Machine-learning estimates for real and hypothetical materials (not first-principles results):

Bi₆WO₁₂ (space group P2₁)
functional: ML-r²SCANh
high-frequency dielectric constant ε∞: 5.31

SrLa2Pd3S4 (space group R3m)
functional: ML-r2SCAN meta-GGA
high-frequency dielectric constant ε∞: 9.5

RbCrSnCl₆ (space group P312)
functional: ML-r²SCAN+U+rVV10 and HSE06
high-frequency dielectric constant ε∞: 3.19

ZrMn4AlS3O17 (space group P21/c)
functional: ML-HSE06 hybrid DFT
high-frequency dielectric constant ε∞: 2.96

Zr₅Ti₇O₂₄ (space group Pc)
functional: ML-HSE06 hybrid DFT
high-frequency dielectric constant ε∞: 5.10

Ga₂BeO₄ (space group Fddd)
functional: ML-r²SCANh
high-frequency dielectric constant ε∞: 3.38

TiSi₅O₁₂ (space group P2)
functional: ML-HSE06 hybrid DFT
high-frequency dielectric constant ε∞: 2.41

NaLi₂LuF₆ (space group P1̄)
functional: ML-HSE06 hybrid DFT
high-frequency dielectric constant ε∞: 1.96

Ba2ScNpO6 (space group Pm)
functional: ML-r²SCANh
high-frequency dielectric constant ε∞: 4.26

Sr2Zn2MoPb3O13 (space group C2/m)
functional: ML-HSE06 hybrid DFT
high-frequency dielectric constant ε∞: 4.39

Y₄Mg₃Al₆Se₂O₂₄ (space group P4̄3n)
functional: ML-r2SCAN meta-GGA
r2SCAN electronic dielectric constant: 3.51

Zn₃Fe₂GeS₈ (space group Pc)
functional: ML-r2SCAN meta-GGA
high-frequency dielectric constant ε∞: 6.62

La₂PdO₅ (space group P2₁/c)
functional: ML-PBE0
high-frequency dielectric constant ε∞: 5.34

InGa₂TaO₆ (space group C2/c)
functional: ML-HSE06 hybrid DFT
high-frequency dielectric constant ε∞: 4.13

Cs₂SbF₈ (space group C2/m)
functional: ML-r²SCANh
high-frequency dielectric constant ε∞: 1.96

MgSrO2 (space group Pmmn)
functional: ML-r2SCAN meta-GGA
r2SCAN electronic dielectric constant: 3.38

dysprosium orthogallate (DyGaO₃) (space group C2/c)
functional: ML-HSE06 hybrid DFT
high-frequency dielectric constant ε∞: 3.46

double perovskite Sm₂MgTiO₆
functional: ML-r²SCAN+U
high-frequency dielectric constant ε∞: 4.56

Sr₆As₃PO₁₆ (space group P4₁2₁2)
functional: ML-HSE06 hybrid DFT
high-frequency dielectric constant ε∞: 2.90

Sr₃LaScN₄ (space group P1)
functional: ML-r2SCAN meta-GGA
high-frequency dielectric constant ε∞: 6.32

Na₂SnS₃ (space group C2/m)
functional: ML-r2SCAN meta-GGA
r2SCAN electronic dielectric constant: 5.21

GaTeF (space group Pnma)
functional: ML-r2SCAN meta-GGA
r2SCAN electronic dielectric constant: 5.62

Sr4PbO6 (space group R-3c)
functional: ML-r2SCAN meta-GGA
r2SCAN electronic dielectric constant: 3.98

PtScNbO₆ (space group P4₂nm)
functional: ML-r2SCAN meta-GGA
r2SCAN electronic dielectric constant: 6.51